Surrogate-model predictions

compound  functional  remark  ideal work of separation (W_sep) [J m-2]
hexagonal AuSn (0001) covered by cubic ZrRh3 (111)  ML-r2SCAN+rVV10  -  3.17
cubic HoTl (100) covered by hexagonal NiAs (10-11)  ML-r2SCAN+rVV10  -  3.46
orthorhombic RuSb2 (110) covered by orthorhombic CaAg (010)  ML-r2SCAN+rVV10  this method failed a lab check: work of separation  1.6
monoclinic HfO2 (111) covered by bcc Ta (100)  ML-r2SCAN+rVV10  this method failed a lab check: work of separation  2
C2/m Ni3Sn4(001) on R-3m Ti8C5(01-12)  ML-r2SCAN+rVV10  -  2.39
F-43m ZnSe(110) on P63/mmc CuScO2(10-10)  ML-r2SCAN+rVV10  -  0.38
tetragonal KrF2 (101) covered by cubic HfC (100)  ML-r2SCAN+rVV10  this method failed a lab check: work of separation  4.02
tetragonal Hf5Te4 (100) covered by cubic Ba3SnO (100)  ML-r2SCAN+rVV10  -  0.9
trigonal SrMg2Sb2 (0001) covered by rhombohedral SrSn2As2 (0001)  ML-r2SCAN+rVV10  this method failed a lab check: work of separation  0.44
orthorhombic Cs2P3 (001) covered by cubic TiRu (100)  ML-r2SCAN+rVV10  this method failed a lab check: work of separation  0.64
rock-salt NdN (100) covered by α-Ti3SiC2 (0001)  ML-r2SCAN+rVV10  this method failed a lab check: work of separation  2.52
bcc Ta (100) covered by fcc Au (111)  ML-r2SCAN+rVV10  -  4.14
orthorhombic Nb2B3 (010) covered by monoclinic Pd5B2 (100)  ML-r2SCAN+rVV10  -  4.08
β-PbF2 (110) covered by rhombohedral NiS (02-21)  ML-r2SCAN+rVV10  this method failed a lab check: work of separation  0.36
antifluorite Na2Te (111) covered by half-Heusler YNiSb (110)  ML-r2SCAN+rVV10  -  0.74
orthorhombic TiGe2 (001) covered by orthorhombic YSi (010)  ML-r2SCAN+rVV10  -  2.18